Estimates for ideal, clean interfaces

We ran ML-predicted r2SCAN+rVV10 on NdB6 (111)/PtTe (0001) and found that its interfacial work of separation is 0.7 J m-2.

When Al (111)/SrTa2O6 (100) is calculated with ML-predicted r2SCAN+rVV10 (remark: this method failed a lab check: work of separation), the interfacial work of separation is 0.96 J m-2.

We ran ML-predicted r2SCAN+rVV10 on Pm (0001)/BaMoO3 (111) and found that its interfacial work of separation is 3.05 J m-2.

We ran ML-predicted r2SCAN+rVV10 on MgB2 (10-10)/NaCl (100) (remark: this method failed a lab check: work of separation) and found that its interfacial work of separation is 0.56 J m-2.

When Pd4Se (001)/TiO2 (112) [I4_1/amd] is calculated with ML-predicted r2SCAN+rVV10 (remark: this method failed a lab check: work of separation), the interfacial work of separation is 1.08 J m-2.

When Fm-3m Au(110) on Pnma Nb2C(100) is calculated with ML-predicted r2SCAN+rVV10, the interfacial work of separation is 3.63 J m-2.

When InTe (100)/WB (001) is calculated with ML-predicted r2SCAN+rVV10, the interfacial work of separation is 1.52 J m-2.

We ran ML-predicted r2SCAN+rVV10 on BaS3 (101)/PbI2 (0001) [4H polytype] and found that its interfacial work of separation is 0.24 J m-2.

When ScRh3 (100)/HfSiO4 (101) is calculated with ML-predicted r2SCAN+rVV10 (remark: this method failed a lab check: work of separation), the interfacial work of separation is 1.97 J m-2.

When Pnma LaYO3(100) on Pnma LaInO3(001) is calculated with ML-predicted r2SCAN+rVV10, the interfacial work of separation is 2.38 J m-2.

We ran ML-predicted r2SCAN+rVV10 on Ac (111)/cubic CdS (110) (remark: this method failed a lab check: work of separation) and found that its interfacial work of separation is 1.78 J m-2.

When VB2 (10-11)/ZrGe (110) is calculated with ML-predicted r2SCAN+rVV10, the interfacial work of separation is 2.31 J m-2.

When Ca2PI (10-14)/MnO (100) is calculated with ML-predicted r2SCAN+rVV10, the interfacial work of separation is 0.67 J m-2.

We ran ML-predicted r2SCAN+rVV10 on Re(0001) on YAlO3(010) (orthorhombic perovskite structure) (remark: this method failed a lab check: a work of adhesion's change between two substrates) and found that its interfacial work of separation is 2.03 J m-2.

We ran ML-predicted r2SCAN+rVV10 on PtSi (100)/AuSn (10-11) and found that its interfacial work of separation is 2 J m-2.

We ran ML-predicted r2SCAN+rVV10 on Pt3Ge2 (100)/TiRe (111) and found that its interfacial work of separation is 4.67 J m-2.

We ran ML-predicted r2SCAN+rVV10 on Ca (111) on a PtSi (011) substrate (remark: this method has passed no lab check, and failed one on pairs that react) and found that its interfacial work of separation is 2.64 J m-2.

When P63/mmc Hf(10-11) on I4/mmm La2BiO2(101) is calculated with ML-predicted r2SCAN+rVV10, the interfacial work of separation is 2.34 J m-2.

When HfN (100)/PdS (001) is calculated with ML-predicted r2SCAN+rVV10 (remark: this method failed a lab check: work of separation), the interfacial work of separation is 2.67 J m-2.

When I41md TaAs(001) on P63mc InN(10-10) is calculated with ML-predicted r2SCAN+rVV10 (remark: this method failed a lab check: work of separation), the interfacial work of separation is 2.84 J m-2.

We ran ML-predicted r2SCAN+rVV10 on MoP (0001)/Cs2PtC2 (10-10) (remark: this method failed a lab check: work of separation) and found that its interfacial work of separation is 0.89 J m-2.

We ran ML-predicted r2SCAN+rVV10 on I4/mcm Mo5Si3(110) on I4/mcm V5Si3(110) and found that its interfacial work of separation is 5.93 J m-2.

When SiO2 (001) [P4_12_12]/AgYTe2 (100) is calculated with ML-predicted r2SCAN+rVV10, the interfacial work of separation is 1.59 J m-2.

When Gd2BiO2 (101)/BaAg5 (11-21) is calculated with ML-predicted r2SCAN+rVV10, the interfacial work of separation is 1.11 J m-2.

When P-3m1 Ni2In3(0001) on Pnma GeSe(100) is calculated with ML-predicted r2SCAN+rVV10 (remark: this method failed a lab check: work of separation), the interfacial work of separation is 0.84 J m-2.

When Ca4As2O (001)/ZrCoBi (110) is calculated with ML-predicted r2SCAN+rVV10, the interfacial work of separation is 1.06 J m-2.

When Sr (001) on a β-silicon nitride-structured Si3N4 (10−10) substrate is calculated with ML-predicted r2SCAN+rVV10 (remark: this method failed its lab check), the interfacial work of separation is 1.38 J m-2.

When ZrTe2 (0001)/AlP (111)A is calculated with ML-predicted r2SCAN+rVV10 (remark: this method failed a lab check: work of separation), the interfacial work of separation is 0.52 J m-2.

We ran ML-predicted r2SCAN+rVV10 on TiAl (101) on an Al-terminated Ti2AlC (0001) substrate (remark: this method has passed no lab check, and failed one on pairs that react) and found that its interfacial work of separation is 3.08 J m-2.

When Ni3Si (100)/zinc-blende BN (110) is calculated with ML-predicted r2SCAN+rVV10 (remark: this method failed a lab check: work of separation), the interfacial work of separation is 2.62 J m-2.

When PrHg (110)/LaRu2 (111) is calculated with ML-predicted r2SCAN+rVV10, the interfacial work of separation is 2.37 J m-2.

When TmAu (110)/Cr3C (001) is calculated with ML-predicted r2SCAN+rVV10, the interfacial work of separation is 3.37 J m-2.